Rough figures, taken from calculations and perturbed at random.

The conduction band offset of the film with respect to the substrate for rhombohedral RbLaS2(10-14)/cubic InP(110), according to approximate r2SCAN+rVV10 with HSE06 band edges, is 0.72 eV.
We consider the C-As pair (C_i–As_Si) in 4H-silicon carbide, for which the approximate hybrid DFT (HSE06) pair binding energy for neutral pair from neutral constituents (energy released on pairing) is about 1.11 eV.
The approximate DFT (r2SCAN) value of the energy on the Ga site in the first atomic layer of GaAs relative to the main interface site for Sc_Ga or Sc_In at the In0.25Ga0.75As/GaAs(001) interface (1.56 x 10^14 cm^-2) is about 0.2 eV.
According to approximate DFT (r2SCAN), the pair binding energy for (Sb_Ge-Sb_Ge)²⁺ from Sb_Ge⁺ + Sb_Ge⁺ (energy released on pairing) for the Sb-Sb pair (Sb_Ge–Sb_Ge) in argutite (germanium dioxide) equals -0.4 eV.
Turning to the Cu-Sn pair (Cu_i–Sn_Si) in alpha-quartz silica (remark: the host may rearrange around Sn_Si–Cu_i(-1); the host may rearrange around Cu_i(-1)), the approximate DFT (r2SCAN) pair binding energy for (Sn_Si-Cu_i)⁻ from Sn_Si⁰ + Cu_i⁻ (energy released on pairing) amounts to about 2.8 eV.
What does approximate r2SCAN+rVV10 with HSE06 band edges give for the conduction band offset of the film with respect to the substrate of I4/mmm Sr4As2O(001) on P63/mmc SrIn2P2(0001)? -0.90 eV.
As for a vertical W0.75Mo0.25Se2/PtSeS heterostructure of monolayers, the conduction band offset of the top layer with respect to the bottom layer with approximate r2SCAN+rVV10 with HSE06 band edges comes out at 0.95 eV.
In approximate DFT (r2SCAN), the conduction band offset of Al0.5Ga0.5As with respect to GaAs associated with the interface of Al0.5Ga0.5As on GaAs(001) is about 0.20 eV.
